Estimated by a model fitted to DFT

1. bixbyite Sc2O3, nearest-neighbour pair of Ni occupying one Sc site and a single Re atom replacing Sc: surrogate HSE06 charge-neutral pair binding energy 3.19 eV
2. α-Al2O3 in R-3c, single C interstitial directly beside substitutional Ca on the Al site: surrogate HSE06 binding energy (positive if they attract) (Ca_Al(-1) + C_i(0) → Ca_Al–C_i(-1)) 0.53 eV
3. 2H-MoS2 in P63/mmc, F substituting for S and substitutional Y on the Mo site on neighbouring sites: surrogate HSE06 stabilization energy of the pair in F_S(0) + Y_Mo(-2) → F_S–Y_Mo(-2) 1.26 eV
4. zinc-blende GaAs, nearest-neighbour pair of In substituting for Ga and one Si atom in place of a host As atom: ML-predicted HSE06 binding energy of the pair in charge state -1 -0.04 eV
5. HfZrO4 in Pc, Si replacing a Hf atom paired with interstitial Co, an ordered alloy: ML-estimated HSE06 binding energy associated with Si_Hf(0) + Co_i(+1) → Si_Hf–Co_i(+1) 1 eV
6. wurtzite GaN, complex of an interstitial C atom and one O atom in place of a host N atom at nearest-neighbour separation: ML-estimated HSE06 fixed-charge binding energy (q = +3) -1.36 eV
7. zinc-blende ZnS, first-neighbour pair formed by the Sn_Zn substitutional defect and the Ta-on-Zn substitution: ML-estimated HSE06 binding energy (positive if they attract) (between neutral defects) 0.41 eV
8. C in Fd-3m, Ge on C's site next to a vacancy of C: surrogate HSE06 binding energy for E_F pinned at the valence band's top 5.58 eV
9. m-ZrO2, Fe-on-Zr substitution immediately neighbouring the C-on-O substitution: estimated HSE06 binding energy with the Fermi level at mid-gap 2.58 eV
10. monoclinic HfO2, C_i defect as a nearest neighbour of one Ba atom in place of a host Hf atom: surrogate HSE06 binding energy for Ba_Hf(-2) + C_i(+4) → Ba_Hf–C_i(+2) 2.84 eV
11. silicon, interstitial Be next to interstitial Na: ML-predicted HSE06 binding energy (positive if they attract) (between neutral defects) 0.41 eV
12. α-quartz SiO2, O interstitial paired with the Y_Si substitutional defect at nearest-neighbour distance: estimated HSE06 binding energy (positive if they attract) (Y_Si(-1) + O_i(0) → Y_Si–O_i(-1)) 0.86 eV
13. crystalline InGaZnO4, with Ga and Zn ordered in rows, La_Zn substitution paired with Re in place of one Zn atom: ML-predicted HSE06 binding energy in the neutral charge state -0.09 eV
14. zinc-blende ZnSe in F-43m, substitutional In on the Zn sublattice next to a vacancy on the Se site: estimated HSE06 binding energy (positive if they attract) (In_Zn(+1) + v_Se(+2) → In_Zn–v_Se(+3)) -0.8 eV
15. 4H-SiC in P63mc, Sb_Si-Mn_i pair: ML-HSE06 fixed-charge binding energy for Sb_Si(+1) + Mn_i(-1) → Sb_Si–Mn_i(0) 0.6 eV
16. antiferrodistortive O3SrTi, hydrogen in an interstitial position complexed with vanadium in an interstitial position: ML-estimated HSE E_b (energy cost of separating the pair) for neutral defects 0.1 eV